Rough figures, taken from calculations and perturbed at random.

The predicted barrier height for electrons going from In<sub>0.1875</sub>Ga<sub>0.8125</sub>As<sub>0.3125</sub>P<sub>0.6875</sub> to Al<sub>0.625</sub>Ga<sub>0.375</sub>As<sub>0.25</sub>P<sub>0.75</sub> for the interface of In<sub>0.1875</sub>Ga<sub>0.8125</sub>As<sub>0.3125</sub>P<sub>0.6875</sub> with Al<sub>0.625</sub>Ga<sub>0.375</sub>As<sub>0.25</sub>P<sub>0.75</sub> on a (001) GaAs substrate, using approximate HSE06 with spin–orbit coupling, is -0.23 eV.
For the barrier height for electrons going from ZnSe<sub>0.5625</sub>Te<sub>0.4375</sub> to MgSe for the interface of ZnSe<sub>1−x</sub>Te<sub>x</sub> (x = 0.4375) with MgSe on a (001) InP substrate, the approximate HSE06 with spin–orbit coupling value is 0.26 eV.
For MgS0.75Te0.25/Hg0.6875Cd0.3125S on InP(001), the barrier height for electrons going from MgS<sub>0.75</sub>Te<sub>0.25</sub> to Hg<sub>0.6875</sub>Cd<sub>0.3125</sub>S expected from approximate HSE06 with spin–orbit coupling is -2.00 eV.
Method: approximate HSE06 with spin–orbit coupling; property: barrier height for electrons going from Al<sub>0.6875</sub>Ga<sub>0.3125</sub>As to In<sub>0.4375</sub>Ga<sub>0.5625</sub>As<sub>0.4375</sub>P<sub>0.5625</sub>; structure: the interface of Al<sub>x</sub>Ga<sub>1−x</sub>As (x = 0.6875) with In<sub>0.4375</sub>Ga<sub>0.5625</sub>As<sub>0.4375</sub>P<sub>0.5625</sub> on a (110) GaAs substrate; value: 0.1 eV.
